# Neural-network predictions for real and hypothetical materials

| Compound | Method | Remark | Result |
|---|---|---|---|
| ZnₓCd₁₋ₓSe (x = 0.25)/Zn₀.₂₅Mg₀.₇₅Se₀.₇₅Te₀.₂₅ heterojunction on a (110) GaAs₀.₁₈₇₅Sb₀.₈₁₂₅ substrate | ML-HSE06 + spin-orbit coupling | this method failed a lab check | valence band step from Zn₀.₂₅Mg₀.₇₅Se₀.₇₅Te₀.₂₅ to Zn₀.₂₅Cd₀.₇₅Se 0.13 eV |
| AlAs0.875Sb0.125/Zn0.9375Mg0.0625Se on Zn0.375Cd0.625Se(001) | ML-HSE06 + spin-orbit coupling | this method failed a lab check | valence band step from Zn₀.₉₃₇₅Mg₀.₀₆₂₅Se to AlAs₀.₈₇₅Sb₀.₁₂₅ 0.64 eV |
| InP/GaAs₁₋ₓPₓ (x = 0.0625) heterojunction on a (001) InP substrate | ML-HSE06 + spin-orbit coupling | this method failed a lab check | valence band step from GaAs₀.₉₃₇₅P₀.₀₆₂₅ to InP -0.59 eV |
| Si₁₋ₓGeₓ (x = 0.9375)/Si heterojunction on a (001) GaAs substrate | ML-HSE06 + spin-orbit coupling | this method failed a lab check | valence band step from Si to Si₀.₀₆₂₅Ge₀.₉₃₇₅ 0.56 eV |